TiZn in contact with a-ZrO2 | ML-r2SCAN (remark: a learned potential made the glass; this method failed a lab check) | Φm,eff 3.85 eV
a-(WO3)0.442(GeO2)0.395(Na2O)0.163 | ML-r2SCAN+rVV10 (remark: a learned potential made the glass) | modulus of elasticity 38.2 GPa
amorphous Se65Bi35 oxide | ML-r2SCAN with HSE06's shift (remark: a learned potential made the glass; this method failed a lab check) | predicted Eg (Tauc) 4.17 eV
Dy2O2Te (dysprosium oxide telluride) (I4/mmm) | ML-HSE06 (remark: without LO-TO splitting) | ω_max(Γ) 526 cm⁻¹
H dissolved in Pd at 400 K | ML-r2SCAN | free energy of grain boundary segregation -0.15 eV
Sr3Mn2O6 (R-3c) | ML-r2SCAN+U and HSE06 | static dielectric constant ε0 13.6
a-(SiO2)0.675(Al2O3)0.225(Sc2O3)0.099 | an ML model of a learned potential | density ρ 2.58 g/cm3
Zn2SrFe2O6 (R-3m) | ML-r2SCAN+U | predicted bandgap energy 2.27 eV
cubic NaBr(100)/cubic ZnS(110) stack | ML-r2SCAN+rVV10 with HSE06 band edges | barrier height for holes going from NaBr to ZnS -0.91 eV
bilayer of VTl2Cl2 | ML-r2SCAN+rVV10 (remark: this method failed a lab check) | work of separation 0.307 J m-2
NaLa6Co17Sb13 (Ima2), (110) surface | ML-r2SCAN | γ_surf 0.95 J m-2
a-(WO3)0.66(BaO)0.17(SiO2)0.11(ZrO2)0.06 | ML-r2SCAN (remark: a learned potential made the glass) | static relative permittivity 10.0
Ac2La4Te3O18 (P4/nmm) | ML-r2SCAN | bulk modulus B 125 GPa
P63/mmc K3P(10-10) on Cmc21 Si2N2O(100) | ML-r2SCAN+rVV10 with HSE06 band edges | barrier height for holes going from K3P to Si2N2O 3.50 eV
Lu6V2Ag6O17 (Cm), (201) surface | ML-r2SCAN+rVV10 | γ_surf 0.99 J m-2
Ca3Mg2Cu2As4 (P-3m1) | ML-r2SCAN | static dielectric constant ε0 17.0
NiAl(110) on Y2Si2O7(111) (thortveitite structure) | ML-r2SCAN+rVV10 with HSE06 band edges | φBn 2.30 eV
Sc-terminated aluminium diboride-structured ScB2(11−21)–Pd(001) interface | ML-r2SCAN+rVV10 (remark: this method failed a lab check) | work of separation 3.81 J m-2
a-(Al2O3)0.374(Sc2O3)0.365(SiO2)0.261 | ML-r2SCAN with HSE06's shift (remark: a learned potential made the glass; this method failed a lab check) | predicted Eg (Tauc) 5.88 eV
CaPbAc2O6 (P21/c), O migration by the vacancy mechanism, charge: -2, path: the easiest | ML-HSE06 on a learned potential's paths | diffusion barrier 0.63 eV
V5Si3/AlN(000-1) Schottky junction | ML-r2SCAN | interface energy E_int 3.00 J m-2
LaLuO3/KTa0.5Nb0.5O3 heterojunction, strained to LaAlO3 (001) | an ML model of a dielectric-dependent hybrid with spin–orbit coupling (remark: this method failed a lab check) | barrier height for electrons going from LaLuO3 to KTa0.5Nb0.5O3 -3.61 eV
Bi2Ca4O9 (P-3c1) | ML-r2SCAN | electronic contribution to the dielectric constant from r2SCAN 4.04
crystalline Mo3Ni in contact with a-HfSiO4 | ML-r2SCAN (remark: a learned potential made the glass) | work of adhesion Wad for rigid separation 1.73 J m-2
Y7Rh2Pd2 (110) surface (Imm2) | ML-r2SCAN | γ_surf 1.09 J m-2
Ag2MnW3 (P63/mmc), (21-30) surface | ML-r2SCAN | E_vac − EF 4.31 eV
Ca2GeS4 (Pnma) | ML-r2SCAN+rVV10 | static dielectric constant ε0 8.1
crystalline NbZrN2 in contact with a-Al2O3 | ML-r2SCAN (remark: a learned potential made the glass) | work of adhesion Wad for rigid separation 1.16 J m-2
Fe67Al14Sn9B10 metallic glass | ML-r2SCAN (remark: a learned potential made the glass) | ΔEf 0.07 eV/atom
Ba3O2(O2) (Pnnm), N on O's site | ML-HSE06 (remark: further charges may be stable) | ε(0/−) − Ev 2.42 eV
a-(TiO2)0.701(Nb2O5)0.299 | ML-r2SCAN (remark: a learned potential made the glass) | static relative permittivity 28.3
BiCo2F9 (C2), (20-1) surface, from the bulk band edges | ML-r2SCAN+U | ionization potential 9.30 eV